Estimated by a model fitted to DFT

Within ML-predicted r2SCAN+rVV10, Pm-3m CoGa(111) on Fd-3m Ge(111) (remark: this method failed a lab check: work of separation) is found to have an ideal work of separation of 3.46 J/m².
Within ML-predicted r2SCAN+rVV10, tetragonal TaP(101) grown on hexagonal Nd(0001) is found to have an ideal work of separation of 3.33 J/m².
tetragonal NbP(101) grown on wurtz-stannite Cu₂MgSiS₄(010) was studied in ML-predicted r2SCAN+rVV10 (remark: this method failed a lab check: work of separation), where its ideal work of separation equals 1.09 J/m².
Within ML-predicted r2SCAN+rVV10, cubic ScSb(100) grown on monoclinic Ca₃V₂O₈(100) (remark: this method failed a lab check: work of separation) is found to have an ideal work of separation of 0.86 J/m².
Within ML-predicted r2SCAN+rVV10, orthorhombic Ca₂Si(001) grown on rhombohedral MgTiO₃(101̄4) is found to have an ideal work of separation of 1.5 J/m².
AlB2-type ThNi₂(101̄1) grown on hexagonal PbI₂(0001) [4H polytype] was studied in ML-predicted r2SCAN+rVV10 (remark: this method failed a lab check: work of separation), where its ideal work of separation equals 0.76 J/m².
Within ML-predicted r2SCAN+rVV10, ε-Cu₁₅Si₄(110) grown on cubic BaSe(100) (remark: this method failed a lab check: work of separation) is found to have an ideal work of separation of 1.27 J/m².
monoclinic Pd₅B₂(201) grown on cubic Ni₃Ge(111) was studied in ML-predicted r2SCAN+rVV10, where its ideal work of separation equals 3.48 J/m².